Calculated results with some random noise added

3C-SiC, mobile interstitial Mo in charge state 0 by approximate r2SCAN → energy barrier for diffusion (excluding formation) (in all three dimensions) 1.97 eV